Rough figures, taken from calculations and perturbed at random.

Checked the approximate HSE change in the band offsets of In₀.₅Al₀.₅P relative to In₀.₅Ga₀.₅P for iron incorporated on aluminum, gallium or indium sites at the interface between In₀.₅Al₀.₅P and the In₀.₅Ga₀.₅P(001) substrate (1.55×10¹⁴ per cm²) and got about 0.01 eV.
The approximate HSE result for the band offset shift (Si₀.₅Ge₀.₅ − Si) of Sn replacing Ge or Si at the interface between Si₀.₅Ge₀.₅ and the Si(110) substrate (1.19×10¹⁴ per cm²) (remark: the alloy is an ordered stand-in) is -0.01 eV.
Approximate HSE puts the change in the band offsets of In₀.₅Al₀.₅As relative to InP for N_As or N_P at the In₀.₅Al₀.₅As/InP(001) interface (1.43×10¹⁴ per cm²) at 0.0 eV.
Entry for Sb_As or Sb_P at the In₀.₅Al₀.₅As/InP(001) interface (0.72×10¹⁴ per cm²): approximate r²SCAN change in the band offsets of In₀.₅Al₀.₅As relative to InP = about 0.01 eV.
